Machine-learning estimates for materials that may not exist (not simulated directly).

* CaZrO₃/Ca₀.₅Pb₀.₅HfO₃ heterojunction, pseudomorphic on SrSnO₃(001): an ML model of a dielectric-dependent hybrid+SOC (remark: this method failed a lab check) hole barrier from CaZrO₃ into Ca₀.₅Pb₀.₅HfO₃ -1.48 eV
* CsRuV2O8 (P-1): ML-HSE06 electronic part of the relative permittivity (ε_el) 4.61
* RaZrOF4 (R3): ML-r2SCAN+U m_e* 8.6 m0
* NaZnAlS₃ (Cc): ML-r2SCAN valence-band hole effective mass 1.69 m0
* MgZrRhIr (F4̄3m): ML-r2SCAN ħω_p 2.42 eV
* GeB₂O₅ (C2), B vacancy (V_B): ML-r2SCAN with HSE06 band edges (remark: further charges may be stable) transition level ε(+/0) measured from the VBM 2.05 eV
* YSb₃Te₆ (R3̄m), interstitial Y (Yᵢ) diffusion, ion charge: 3, path: the easiest: ML-r2SCAN+rVV10 on a learned potential's paths migration barrier E_m 1.16 eV
* amorphous Hf47Si26Zr14La13 oxynitride with 50% N: ML-r2SCAN+rVV10 (remark: a learned potential made the glass) ΔE_f -2.51 eV per atom
* amorphous Si-Sr-Y-O-N (cation ratio Si:Sr:Y = 42:41:17, N/(N+O) = 0.33): ML-r2SCAN (remark: a learned potential made the glass) formation energy E_f -2.58 eV per atom
* Sc₆PtSe₃O₂ (P2₁/m): ML-HSE06 predicted E_g 0.00 eV
* KSn₂I₄Br (C2), temperature: 300: ML-r2SCAN κ_L (avg., isotopically pure, 300 K, r2SCAN-BTE) 0.324 W/mK
* amorphous As–Te–S (58 at.% As, 39 at.% Te and 3 at.% S): an ML model of a learned potential mass density ρ_m 5.13 g/cc
* interface between IrGe and SiGe(110): ML-r2SCAN with HSE06 band edges (remark: this method failed a lab check) electron barrier height 0.84 eV
* amorphous Ti₀.₅₈Hf₀.₂₇La₀.₁₅Ox: ML-r2SCAN+rVV10 (remark: a learned potential made the glass) ΔE_f -3.52 eV per atom
* Mg₂SiS₄ (I4̄), neutral S vacancy (V_S), S-rich: ML-r2SCAN energy of formation 3.31 eV
* Li₂CuF₄ (I4/mmm): ML-HSE06 electronic part of the relative permittivity (ε_el) 2.17
* I4/mmm NbPd3(001) on I4/mmm Ba2ZrO4(001): ML-r2SCAN+rVV10 with HSE06 band edges (remark: this method failed a lab check) electron barrier height 0.33 eV
* Sr₂CaZr₃O₉ (Pnma), Ru atom occupying a Sr lattice site (Ru_Sr), in the growth regime where the defect forms most readily: ML-r2SCAN with HSE06 band edges (remark: further charges may be stable) ΔH_f (E_F = E_VBM + E_g/2) 1.81 eV
* LaCd₂InO₆ (R3), neutral O vacancy (V_O), O-rich: ML-r2SCAN energy of formation 0.52 eV
* Rh3Ge2Se2 (R-3m), Se migration by the interstitial mechanism, path: the easiest: ML-r2SCAN on a learned potential's paths migration barrier E_m 0.53 eV
* InSc₂AlO₆ (Cm): ML-r2SCAN (remark: without LO-TO splitting) ω_max(Γ) 732 1/cm
* Fe₂CuSi₃Ru₂ (Fm3̄m): ML-r2SCAN formation enthalpy -0.27 eV per atom
* strontium triarsenide (C2/m), (001)-oriented surface: ML-r2SCAN+rVV10 surface formation energy 0.61 J/m^2
* Ga (I41/amd), dilute Ge solute: ML-r2SCAN dissolution energy from the elemental solute 0.54 eV